Machine-learning estimates, not calculations

crystal & theory & remark & result \\
\hline
tetragonal PbTiO$_3$ (210) grown on cubic PbS (110) & surrogate r2SCAN+rVV10 & - & work of separation per unit area 0.82 J/m² \\
orthorhombic Cu$_3$Al (001) grown on cubic Ag (100) & surrogate r2SCAN+rVV10 & - & work of separation per unit area 2.24 J/m² \\
cubic HoHg (100) grown on tetragonal HfO$_2$ (100) & surrogate r2SCAN+rVV10 & this method failed a lab check: work of separation & work of separation per unit area 2.09 J/m² \\
monoclinic Ca$_3$WO$_6$ (010) grown on tetragonal Bi$_2$MgO$_6$ (110) & surrogate r2SCAN+rVV10 & - & work of separation per unit area 1.67 J/m² \\
cubic ScRh$_3$ (100) grown on orthorhombic IrSi (101) & surrogate r2SCAN+rVV10 & - & work of separation per unit area 4.42 J/m² \\
hexagonal TaB$_2$ (0001) grown on hexagonal NbSi$_2$ (0001) & surrogate r2SCAN+rVV10 & - & work of separation per unit area 5.2 J/m² \\
cubic FeRh (100) grown on monoclinic Ga$_4$GeO$_8$ (001) & surrogate r2SCAN+rVV10 & this method failed a lab check: work of separation & work of separation per unit area 2.68 J/m² \\
rhombohedral Ca$_2$Pt$_3$O$_8$ (0001) grown on hexagonal CrSi$_2$ (10$\bar{1}$0) & surrogate r2SCAN+rVV10 & - & work of separation per unit area 2.45 J/m² \\
tetragonal Nb$_3$Si$_2$ (100) grown on orthorhombic Ca$_2$SiO$_4$ (100) & surrogate r2SCAN+rVV10 & this method failed a lab check: work of separation & work of separation per unit area 1.77 J/m² \\
cubic KI (100) grown on rhombohedral CaMgC$_2$O$_6$ (10$\bar{1}$4) & surrogate r2SCAN+rVV10 & - & work of separation per unit area 0.38 J/m² \\
tetragonal V$_8$N (110) grown on orthorhombic ThSe$_2$ (101) & surrogate r2SCAN+rVV10 & this method failed a lab check: work of separation & work of separation per unit area 2.37 J/m² \\
cubic Rb$_2$TeCl$_6$ (100) grown on tetragonal ZnP$_2$ (001) & surrogate r2SCAN+rVV10 & - & work of separation per unit area 0.39 J/m² \\
Ba(110) on TiN(001) (rock salt structure) & surrogate r2SCAN+rVV10 & this method has passed no lab check, and failed one on pairs that react & interface separation energy 0.93 J/m² \\
I4/mmm Bi2O2Te(103) on F-43m CuI(110) & surrogate r2SCAN+rVV10 & - & work of separation per unit area 0.49 J/m² \\
hexagonal Mg (0001) grown on cubic Fe$_4$N (110) & surrogate r2SCAN+rVV10 & - & work of separation per unit area 1.99 J/m² \\
cubic SrHg (100) grown on cubic YRh$_2$ (100) & surrogate r2SCAN+rVV10 & - & work of separation per unit area 2.3 J/m² \\